## Be4CuSn2BO10 (P-1)
ML-r2SCANh results
volume per atom: 9.7 Å³ per atom

## CsBiTeS4 (I-4m2)
ML-r2SCAN results
volume per atom: 32 Å³ per atom

## ZnCrO3 (P-1)
ML-HSE06 results
volume per atom: 10.0 Å³ per atom

## Sn18H15BrO2S (R-3m)
ML-r2SCAN+rVV10 results
volume per atom: 21 Å³ per atom

## Cs2PbSi2S6 (C2/c)
ML-r2SCAN+rVV10 results
volume per atom: 29 Å³ per atom

## Cs6IrH8 (Fm-3m)
ML-PBEsol results
volume per atom: 26 Å³ per atom

## Cr2CoPt9 (P4/mmm)
ML-r2SCAN results
volume per atom: 15 Å³ per atom

## Y2Rh5InGe2 (P4/mbm)
ML-r2SCAN results
volume per atom: 17 Å³ per atom